Surrogate-model predictions

Formula; Symmetry; System; Functional; Remark; Result
wurtzite GaN; -; (Mo_Ga + Na_i) complex; ML-HSE06; shallow levels aren't counted; ε(+2/+1) − Ev 1.98 eV
monoclinic HfO2; P2_1/c; (Cu_i + Na_i) complex; estimated HSE06; shallow levels aren't counted; ε(-1/-2) − Ev 5.67 eV
4H-SiC; -; (Cd_C + Sc_Si) complex; surrogate HSE06; shallow levels aren't counted; ε(+2/+1) − Ev 0.15 eV